Machine-learning estimates for possibly hypothetical materials (not first-principles results)

When a (110)-oriented C5HfTi4 surface (I4/mmm, no. 139) is calculated with ML-r2SCAN meta-GGA, the tensile surface stress averaged over directions is 2.45 N/m. We ran ML-r2SCAN meta-GGA on the (0001) surface of ScCu2P2 (P-3m1) and found that its tensile surface stress averaged over directions is 0.17 N/m. When the (10-12) surface of Mo2S (P63/mmc) is calculated with ML-r2SCAN meta-GGA, the tensile surface stress averaged over directions is 1.83 N/m. We ran ML-r2SCAN meta-GGA on a (101)-oriented AuErGa surface (Pnma, no. 62) and found that its tensile surface stress averaged over directions is 0.41 N/m. When the (10-1) surface of K4TiO4 (P-1) is calculated with ML-r2SCAN meta-GGA, the tensile surface stress averaged over directions is 0.29 N/m. We ran ML-r2SCAN meta-GGA on a (111)-oriented Ni2O7V2 surface (Fdd2, no. 43) and found that its tensile surface stress averaged over directions is 0.45 N/m. When a (111)-oriented CoPdTiZn surface (F-43m, no. 216) is calculated with ML-r2SCAN meta-GGA, the tensile surface stress averaged over directions is 1.69 N/m. We ran ML-r2SCAN meta-GGA on the (100) surface of Ti3Sb (P42/n) and found that its tensile surface stress averaged over directions is 0.68 N/m. We ran ML-r2SCAN+rVV10 on the (010) surface of SrPd2In2 (P21/m) and found that its tensile surface stress averaged over directions is 0.77 N/m. We ran ML-r2SCAN meta-GGA on the (111) surface of PbSn2O5 (Pbam) and found that its tensile surface stress averaged over directions is 0.90 N/m. We ran ML-r2SCAN meta-GGA on a (100)-oriented Au2Gd2In surface (P4/mbm, no. 127) and found that its tensile surface stress averaged over directions is 0.78 N/m. We ran ML-r2SCAN+rVV10 on the (100) surface of Sb8Se9S3 (P-1) and found that its tensile surface stress averaged over directions is 0.18 N/m. When a (101)-oriented HoInRh surface (Pnma, no. 62) is calculated with ML-r2SCAN meta-GGA, the tensile surface stress averaged over directions is 1.17 N/m. We ran ML-r2SCAN meta-GGA on a (110)-oriented LaPRu surface (P2_13, no. 198) and found that its tensile surface stress averaged over directions is 0.72 N/m. We ran ML-r2SCAN meta-GGA on a (001)-oriented Fe4MnTi3 surface (P4/mmm, no. 123) and found that its tensile surface stress averaged over directions is 1.43 N/m. We ran ML-r2SCAN meta-GGA on a (310)-oriented MgSe3Zn2 surface (Cmc2_1, no. 36) and found that its tensile surface stress averaged over directions is 0.15 N/m.